Properties predicted by machine learning for possibly hypothetical materials (not simulated directly)

Calculations on an orthorhombic Bi2SiO5(110)/monoclinic ScAl3N4(010) [wurtzite (11-20)] junction with ML-r²SCAN+rVV10 with HSE06 band edges yield a conduction band offset ΔEc (positive if lower in ScAl3N4) of -2.2 eV.

Calculations on a hexagonal K3Sb(0001)/cubic InP(110) junction, lattice match 3 with ML-r²SCAN+rVV10 with HSE06 band edges yield a conduction band offset ΔEc (positive if lower in InP) of 0.4 eV.

With ML-r²SCAN+rVV10 with HSE06 band edges, we obtain for Cmcm BaZnOS(011) on Pnma GdScO3(110) (remark: 4f levels left out) a conduction band offset ΔEc (positive if lower in GdScO3) of -1.4 eV.

With ML-r²SCAN+rVV10 with HSE06 band edges, we obtain for P63mc ZnO(11-20) on Fm-3m Rb2S(110), fit 2 a conduction band offset ΔEc (positive if lower in Rb2S) of -1.4 eV.